Machine-learning estimates for possibly hypothetical materials (not calculations):

| Compound | Symmetry | System | Theory | Defect formation energy [eV] |
|---|---|---|---|---|
| MgNi₂Sc | Pmma | neutral Ni vacancy (V_Ni), Ni-rich regime | ML-r2SCAN | 0.93 |
| Ir₃Y | Pm3̄m | neutral Y vacancy (V_Y), Y-rich regime | ML-r2SCAN | 4.45 |
| AgZr | Cmcm | neutral Ag vacancy (V_Ag), Ag-rich regime | ML-r2SCAN | 1.44 |
| Pb₂Rh₃Sn | P6/mmm | neutral Pb vacancy (V_Pb), Pb-rich regime | ML-r2SCAN | 2.02 |
| AlCo₂Pd | Fm3̄m | neutral Co vacancy (V_Co), Co-rich regime | ML-r2SCAN | 0.77 |
| BBe₂NaO₄ | I4̄2m | neutral O vacancy (V_O), O-rich regime | ML-r2SCAN | 7.03 |
| Ba5Nb5O17 | Pnnm | neutral Nb vacancy, Nb-rich | ML-r2SCAN | 3.43 |
| InMgN₃Si | Cc | neutral N vacancy (V_N), N-rich regime | ML-r²SCAN+rVV10 | 3.56 |
| ordered Ba₀.₅Ca₀.₅BiS₂F | P4/nmm | neutral Ba vacancy (V_Ba), Ba-rich regime | ML-r²SCAN+rVV10 | 7.74 |
| BaGe₂Nb₂O₁₀ | C2 | neutral O vacancy (V_O), O-rich regime | ML-r2SCAN | 3.35 |
| AlB₄Ti₄ | Immm | neutral B vacancy (V_B), B-rich regime | ML-r2SCAN | 2.96 |
| V6WSe10S4 | R3 | neutral S vacancy, S-rich | ML-r²SCAN+rVV10 | 2.88 |
| Mg4Te6O15 | Fmm2 | neutral O vacancy, O-rich | ML-r2SCAN | 2.74 |
| AlCu₂FeO₄ | P2₁2₁2 | neutral Cu vacancy (V_Cu), Cu-rich regime | ML-r2SCAN | 0.44 |
| HO₈P₂Sb | C2/m | neutral Sb vacancy (V_Sb), Sb-rich regime | ML-r²SCAN+rVV10 | 11.13 |
| Pd₂S₅Y₂ | P4₂/m | neutral S vacancy (V_S), S-rich regime | ML-r²SCAN+rVV10 | 2.36 |